Estimates for ideal, clean interfaces

ML-r2SCAN+rVV10 run on Cu(001) on CaSnO3(001) (orthorhombic perovskite structure) (remark: this method failed a lab check: a work of adhesion's change between two substrates) finished: interfacial work of separation = 1.52 J/m²
ML-r2SCAN+rVV10 run on R32 Ni3S2(10-11) on I41/amd BaCu2O2(001) (remark: this method failed a lab check: work of separation) finished: interfacial work of separation = 1.5 J/m²